Estimates for ideal, clean interfaces

ML-predicted r2SCAN+rVV10 gives Ni₃Si(110)/Pt(111) an ideal work of separation (W_sep) of 4.5 J/m^2.